ML-DFT-HSE06 predicts that amorphous As79La21 oxide (remark: a learned potential made the glass) has an estimated bandgap with tail states of 4.63 eV.
ML-DFT-HSE06 predicts that Ge0.15As0.17Te0.25Se0.43 glass (remark: a learned potential made the glass) has an estimated bandgap without tail states of 1.84 eV.
ML-DFT-HSE06 gives SiLaYOxNy glass (Si:La:Y = 47:41:12, O:N = 72:28) (remark: a learned potential made the glass) an estimated bandgap with tail states of 4.22 eV.
ML-DFT-r2SCAN predicts that Si0.74La0.2Ti0.06O1.9 glass (remark: a learned potential made the glass) has an estimated bandgap with tail states of 3.77 eV.
ML-DFT-HSE06 gives Ga0.33Si0.05Sb0.07Se0.55 glass (remark: a learned potential made the glass) an estimated bandgap without tail states of 2.42 eV.
ML-r2SCAN+D3 predicts that amorphous Te34S66 (remark: a learned potential made the glass) has an estimated bandgap without tail states of 1.32 eV.
ML-DFT-r2SCAN predicts that Mg0.38Si0.35Al0.17Ti0.1O1.535 glass (remark: a learned potential made the glass) has an estimated bandgap with tail states of 3.40 eV.
ML-DFT-HSE06 gives Y0.62Te0.24Ti0.14O1.69 glass (remark: a learned potential made the glass) an estimated bandgap with tail states of 4.14 eV.
ML-DFT-HSE06 gives SiAlOxNy glass (Si:Al = 84:16, O:N = 70:30) (remark: a learned potential made the glass) an estimated bandgap with tail states of 4.85 eV.
ML-DFT-HSE06 predicts that Ge0.36Te0.16S0.48 glass (remark: a learned potential made the glass) has an estimated bandgap without tail states of 2.06 eV.
ML-DFT-HSE06 gives SiZnOxNy glass (Si:Zn = 51:49, O:N = 85:15) (remark: a learned potential made the glass) an estimated bandgap with tail states of 3.90 eV.
ML-DFT-HSE06 predicts that Al0.45Si0.32La0.23O1.66 glass (remark: a learned potential made the glass) has an estimated bandgap with tail states of 5.57 eV.
ML-DFT-HSE06 gives amorphous Si52La48 oxynitride with 40% N (remark: a learned potential made the glass) an estimated bandgap with tail states of 4.03 eV.
ML-DFT-r2SCAN gives Al0.52Ta0.25La0.23O1.75 glass (remark: a learned potential made the glass) an estimated bandgap with tail states of 4.09 eV.
ML-DFT-HSE06 predicts that Y0.37Al0.28Si0.21Sr0.14O1.535 glass (remark: a learned potential made the glass) has an estimated bandgap with tail states of 5.32 eV.
ML-DFT-HSE06 gives SiTaTiOxNy glass (Si:Ta:Ti = 70:17:13, O:N = 61:39) (remark: a learned potential made the glass) an estimated bandgap with tail states of 3.07 eV.
ML-DFT-HSE06 predicts that amorphous Ga20Al3Se77 (remark: a learned potential made the glass) has an estimated bandgap without tail states of 1.88 eV.
ML-DFT-HSE06 predicts that amorphous Y59Ta41 oxide (remark: a learned potential made the glass) has an estimated bandgap with tail states of 4.93 eV.
ML-DFT-r2SCAN gives amorphous Si90Y10 oxynitride with 22% N (remark: a learned potential made the glass) an estimated bandgap with tail states of 3.73 eV.
ML-DFT-HSE06 predicts that Si0.22Sb0.2Te0.36Se0.22 glass (remark: a learned potential made the glass) has an estimated bandgap without tail states of 1.84 eV.
ML-DFT-HSE06 gives amorphous Sb79Y14Al7 oxide (remark: a learned potential made the glass) an estimated bandgap with tail states of 3.67 eV.
ML-DFT-r2SCAN gives amorphous Ge83Al12Mg5 oxide (remark: a learned potential made the glass) an estimated bandgap with tail states of 3.59 eV.
ML-DFT-r2SCAN predicts that amorphous La73As17Ti6Al4 oxide (remark: a learned potential made the glass) has an estimated bandgap with tail states of 3.77 eV.
ML-DFT-HSE06 predicts that Si0.13As0.4Sb0.05Se0.42 glass (remark: a learned potential made the glass) has an estimated bandgap without tail states of 2.13 eV.
ML-DFT-r2SCAN gives SiTaMgOxNy glass (Si:Ta:Mg = 79:16:5, O:N = 89:11) (remark: a learned potential made the glass) an estimated bandgap with tail states of 3.00 eV.
ML-DFT-HSE06 gives amorphous Sb11As12Se61Ge16 (remark: a learned potential made the glass) an estimated bandgap without tail states of 2.22 eV.
ML-DFT-r2SCAN predicts that SiScLaOxNy glass (Si:Sc:La = 82:13:5, O:N = 63:37) (remark: a learned potential made the glass) has an estimated bandgap with tail states of 3.16 eV.
ML-DFT-r2SCAN gives Si0.75Y0.21Sr0.04O1.855 glass (remark: a learned potential made the glass) an estimated bandgap with tail states of 4.71 eV.
ML-DFT-HSE06 predicts that amorphous Al40Y31Si29 oxide (remark: a learned potential made the glass) has an estimated bandgap with tail states of 5.56 eV.
ML-r2SCAN+D3 predicts that Ga0.04Te0.85S0.11 glass (remark: a learned potential made the glass) has an estimated bandgap without tail states of 0.86 eV.
ML-DFT-r2SCAN predicts that amorphous Si64Al24Y8La4 oxynitride with 6% N (remark: a learned potential made the glass) has an estimated bandgap with tail states of 3.98 eV.
ML-r2SCAN+D3 gives Ga0.06Ge0.1Te0.84 glass (remark: a learned potential made the glass) an estimated bandgap without tail states of 0.90 eV.